ML estimates for possibly hypothetical materials (not simulated directly):

Task: estimate the ML-r2SCAN+rVV10 result for the orthorhombic HfSi₂(021)/TaN(10-10) (P-6m2) interface (remark: this method failed a lab check).
Answer: interfacial work of separation 1.8 J/m^2

Q: What does ML-r2SCAN+rVV10 give for the hexagonal YSi₂(10-11)/orthorhombic LaAsTe(101) interface (remark: this method failed a lab check)?
A: The interfacial work of separation is 0.7 J/m^2.

Q: What does ML-r2SCAN+rVV10 give for the tetragonal WO₃(001)/orthorhombic Sb₂Se₃(101) interface, coincidence cell 3 (remark: this method failed a lab check)?
A: The interfacial work of separation is 0.3 J/m^2.

Task: estimate the ML-r2SCAN+rVV10 result for the TaN(11-20) (P-6m2)/rhombohedral CdCl₂(0001) interface, coincidence cell 2 (remark: this method failed a lab check).
Answer: interfacial work of separation 0.8 J/m^2